Machine-learning estimates, not calculations

Calculations on A-Nd₂O₃(0001) on a hexagonal InGaO₃(0001) substrate with ML-estimated r2SCAN+rVV10 yield a work of separation of 1.36 J/m².